formula; space group; case; theory; remark; result
Sc2C (10-10) [P-3m1]/Ba3In2O6 (001) [I4/mmm]; -; -; ML-r2SCAN+rVV10; this method failed a lab check; interface separation energy 2.4 J/m2
amorphous Co81B12Nb7; -; -; ML-r2SCAN; "a learned potential made the glass; the modulus is about 15% above a fully relaxed glass's"; E-modulus 166 GPa
LaPO4 (001) (monazite structure) covered by Ti (0001); -; -; ML-r2SCAN+rVV10 with HSE06 band edges; -; n-type barrier height 2.4 eV
YMgNi2Ge2; P-3m1, trigonal; -; ML-r2SCAN; -; shear modulus G 62 GPa
Cs7V14Cr7CoO50; P-1; (011) surface, from the bulk band edges; ML-r2SCAN+U; -; IP 5.6 eV
CdRuO3; Pnma, orthorhombic; Ru–Cd antisite pair, charge: 0; ML-r2SCAN; -; formation energy of a close antisite pair 2.2 eV
Au3In2Si; P-6m2; (0001) surface; an ML model of the study of adsorption in HSE06 (starting from r2SCAN's structures); -; energy of hydrogen adsorption with the Heyd–Scuseria–Ernzerhof (HSE06) functional 0.0 eV
amorphous Pt42Ti8Zr50; -; -; ML-r2SCAN; "a learned potential made the glass; the modulus is about 15% above a fully relaxed glass's"; E-modulus 96 GPa